{"compound": "Pd4SeAs3", "space_group": "Imm2", "method": "ML-DFT (r2SCAN)", "lowest plasmon [eV]": 17.9}
{"compound": "Ti2Ir2In", "space_group": "P4/mbm", "method": "ML-DFT (r2SCAN)", "lowest plasmon [eV]": 12.7}
{"compound": "Sc2MgRh4Au3", "space_group": "P-4m2", "method": "ML-DFT (r2SCAN)", "lowest plasmon [eV]": 10.9}
{"compound": "Sr6Ca2La", "space_group": "P-1", "method": "ML-DFT (r2SCAN)", "lowest plasmon [eV]": 6.6}
{"compound": "BaSr2Al", "space_group": "I4/mmm", "method": "ML-DFT (r2SCAN)", "lowest plasmon [eV]": 8.2}
{"compound": "ScNi4Sn2Ge4", "space_group": "I-42m", "method": "ML-DFT (r2SCAN)", "lowest plasmon [eV]": 16.6}
{"compound": "La2Ni2W", "space_group": "P4/mbm", "method": "ML-DFT (r2SCAN)", "lowest plasmon [eV]": 12.1}
{"compound": "Ba2Mn3IrSi4", "space_group": "P-4m2", "method": "ML-DFT (r2SCAN)", "lowest plasmon [eV]": 12.9}
{"compound": "Sn6C3ON2", "space_group": "C2/m", "method": "ML-DFT (r2SCAN)", "lowest plasmon [eV]": 12.9}
{"compound": "K2Pd2UTe4", "space_group": "C2/m", "method": "ML-DFT (r2SCAN)", "lowest plasmon [eV]": 12.7}
{"compound": "VCoPdRh", "space_group": "Pmmm", "method": "ML-DFT (r2SCAN)", "lowest plasmon [eV]": 9.8}
{"compound": "Zr3In7", "space_group": "C2/m", "method": "ML-DFT (r2SCAN)", "lowest plasmon [eV]": 13.1}